Estimated by a model fitted to DFT

Within ML-DFT-HSE06, substitutional beryllium on the hafnium site paired with substitutional tin on the hafnium site in monoclinic HfO2 is found to have a pairing energy (neutral pair from neutral constituents, energy released on pairing) of 0.37 eV.

Within surrogate DFT-HSE06, a gallium-site vacancy paired with a carbon interstitial defect in Ga1 P1 is found to have a pairing energy (V_Ga[2−] + C_i[0] ⇌ (V_Ga-C_i)[2−], energy released on pairing) of 2.25 eV.

Interstitial bromine diffusion in Ge (+3 charge state) was studied in ML-estimated DFT-r2SCAN, where its migration barrier equals 1.69 eV.

Within ML-DFT-HSE06, substitutional silver on the silicon site paired with substitutional zirconium on the silicon site in 4H-SiC (remark: shallow levels aren't counted) is found to have a trap level Et − Ev (−/0) of 0.82 eV.

Interstitial tantalum diffusion in Te1 Zn1 (+2 charge state) was studied in surrogate DFT-r2SCAN, where its migration barrier equals 1.54 eV.

Substitutional hafnium on the indium site paired with substitutional rhenium on the gallium site in Ga1 In1 O4 Zn1 (space group P2/m, monoclinic) (an ordered alloy) was studied in ML-predicted DFT-HSE06, where its pairing energy (Hf_In[+] + Re_Ga[+] ⇌ (Hf_In-Re_Ga)[2+], energy released on pairing) equals -0.15 eV.

Within estimated DFT-HSE06, substitutional copper on the zirconium site paired with substitutional titanium on the zirconium site in baddeleyite (ZrO2) is found to have a pairing energy (neutral pair from neutral constituents, energy released on pairing) of 0.33 eV.

Substitutional carbon on the silicon site paired with substitutional potassium on the silicon site in β-Si3N4 (space group P63/m, hexagonal) was studied in estimated DFT-HSE06 (remark: shallow levels aren't counted), where its trap level Et − Ev (−/0) equals 1.39 eV.

Substitutional carbon on the gallium site paired with substitutional iodine on the nitrogen site in Ga1 N1 was studied in ML-predicted DFT-HSE06, where its pairing energy (EF = Ev + Eg/2, energy released on pairing) equals 0.5 eV.

Within ML-predicted DFT-HSE06, vacancy-mediated arsenic diffusion on the oxygen sublattice in zircon-type ZrSiO4 (+1 charge state) is found to have a migration barrier of 2.73 eV.

Within ML-DFT-HSE06, substitutional scandium on the aluminum site paired with a nitrogen interstitial defect in corundum (Al2O3) is found to have a pairing energy (EF = Ev + Eg/2, energy released on pairing) of 0.54 eV.

Interstitial lanthanum diffusion in orthorhombic YF3 (+3 charge state) was studied in ML-estimated DFT-r2SCAN, where its migration barrier equals 1.96 eV.